InSr2 [P-62m, No. 189] by ML-DFT-r2SCAN → absorption of a small sphere in water (400 to 700 nm) 37.2 μm²/μm³
Ba3Na2Pd2RuTb [Pnma, No. 62] by ML-DFT-r2SCAN → absorption of a small sphere in water (400 to 700 nm) 24.9 μm²/μm³
BaGa7NiSr [P-3m1, No. 164] by ML-DFT-r2SCAN → absorption of a small sphere in water (400 to 700 nm) 13.8 μm²/μm³
Sm16AsS15 [Pmmm] by ML-DFT-r2SCAN → absorption of a small sphere in water (400 to 700 nm) 50.7 μm²/μm³